Estimates, from a fitted model

# ML-estimated band gap [electron-volts]; ML-estimated thermal conductivity κ [W/(m K)]; ML-estimated highest phonon frequency [cm^-1]; ML-estimated melting temperature [K]; ML-estimated Debye temperature [K]
KNdZnSe$_{3}$: 2.48 1.2 227 1378 200
CuHg3(SCl2)2: 1.95 0.53 403 694 150
PrTmV$_{2}$O$_{8}$: 3.40 5.5 901 1951 400
GeTe$_{0.95}$S$_{0.05}$ [R3m]: 0.68 1.4 175 863 210
SrAl$_{2}$Se$_{2.8}$O$_{1.2}$: 4.19 1.4 706 1452 280
K$_{3}$Na$_{0.7}$Li$_{0.3}$MnCl$_{6}$ [R-3c]: 5.12 1.0 276 780 240
Gd$_{0.68}$Sc$_{1.32}$Se$_{3}$: 1.15 1.3 268 1703 260
In$_{5}$Ag$_{4}$SbSe$_{12}$: 1.33 0.50 225 1001 170
CsSmSi$_{2}$Se$_{6}$: 2.27 0.61 477 1177 170
Co0.9215Cu0.0485Ga1.98O4: 3.37 6.6 727 1967 550
Mg$_{0.58}$Mn$_{0.42}$GeN$_{2}$: 2.89 11 805 1659 580
La$_{4}$Eu$_{2}$Cr$_{3}$Ga$_{3}$S$_{17}$: 1.62 1.0 404 1576 290
CsSmSe2: 2.89 1.5 171 1696 200
La$_{2}$VCuO$_{6}$: 0.97 2.3 705 1889 390
K$_{2}$CuBr$_{4}$: 1.70 1.0 248 662 140
NiIn$_{2}$S$_{3.96}$Se$_{0.04}$: 1.34 2.4 390 1296 240
Ni2P1.8As0.2O7: 4.43 4.6 1184 1519 590
BaSb3H7O9: 3.95 1.1 2229 709 260
CuSiS$_{3}$: 2.53 2.1 595 1017 290
C$_{1.92}$Ir$_{0.08}$S$_{3}$: 2.19 3.0 1490 518 200
Ba$_{2}$V$_{2}$(SeO$_{5}$)$_{3}$: 2.80 1.7 1005 1059 300
trichlorosulfonium tetrachloroaluminate: 3.32 1.3 564 303 160
cesium tetrabromogallate: 4.68 0.49 269 618 120
Ga$_{0.9}$CuAl$_{0.1}$Te$_{2}$: 1.35 4.6 275 1103 230